Surrogate-model predictions

Compound & Symmetry & Case & Functional & Result \\
\hline
theta-Al2O3 & C2/m & S on the O sublattice with the Ag-on-Al substitution as its nearest neighbour & surrogate HSE06 & reaction energy gain for Ag_Al(0) + S_O(0) → Ag_Al–S_O(0) 2.72 eV \\
zinc-blende GaSb & F-43m & nearest-neighbor pair of an Y_Ga substitution and O on the Sb site & ML-predicted HSE06 & binding energy in the neutral charge state 1.02 eV \\
bixbyite Y2O3 & - & P on Y's site next to interstitial Be & ML-HSE06 & binding energy of the pair in charge state -4 2.35 eV \\
crystalline InGaZnO4, with Ga and Zn ordered in rows & - & Si on In's site next to Ta on Zn's site & surrogate HSE06 & binding energy when E_F lies at mid-gap -0.43 eV \\
alpha-quartz SiO2 & P3221 & one Cu atom in an interstitial position as a nearest neighbour of one Te atom in place of a host O atom & surrogate HSE06 & fixed-charge binding energy (q = +3) -0.91 eV \\
3C-GaP & - & Ca_Ga-H_i pair & ML-estimated HSE06 & Fermi-level-dependent binding energy at the conduction band's bottom -0.19 eV \\
monoclinic HfO2 & - & Se substituting for O beside Mo substituting for Hf & ML-estimated HSE06 & binding energy (positive if they attract) (Mo_Hf(+2) + Se_O(+2) → Mo_Hf–Se_O(+4)) -0.72 eV \\
bromellite (BeO) & - & Nb occupying one Be site with La substituting for Be as its nearest neighbour & ML-predicted HSE06 & binding energy (positive if they attract) (Fermi level at the valence band's top) -1.89 eV \\